Estimates for ideal, clean interfaces

We ran estimated r2SCAN+rVV10 on a film of monoclinic Ta6S (001) on tetragonal VNi3 (101) and found that its work per unit area to separate the interface into two free surfaces is 5.2 J/m².

We ran estimated r2SCAN+rVV10 on potassium (110) on SrO-terminated strontium titanate (001) (remark: this method failed a lab check: a work of adhesion's change between two substrates) and found that its reversible work per unit area to separate the interface into two free surfaces is 0.2 J/m².